Machine-learning estimates for materials that may not exist (not simulated directly)

[ML-r2SCAN] a-Co66Sc5B22P7 (remark: a learned potential made the glass): mass density (ρ) = 7.5 g/cm3